# Machine-learning estimates for materials that may not exist (not calculations)

At the ML-r2SCAN+rVV10 level, Si₁₆Ba₁₁.₇B₁₁.₄O₆₀.₉ glass (remark: a learned potential made the glass) shows a formation energy per atom of -3.0 eV/atom.
At the ML-r2SCAN+rVV10 level, gallium-tellurium-selenium glass (4 at.% Ga, 80 at.% Te and 16 at.% Se) (remark: a learned potential made the glass) shows a formation energy per atom of 0.1 eV/atom.
According to ML-r2SCAN+rVV10, Hf₁₃Ti₁₁.₂Al₁₀.₉O₆₄.₉ glass (remark: a learned potential made the glass) has a formation energy per atom of -3.4 eV/atom.
According to ML-r2SCAN+rVV10, amorphous Hf80Cu12Ba8 oxide (remark: a learned potential made the glass) has a formation energy per atom of -3.5 eV/atom.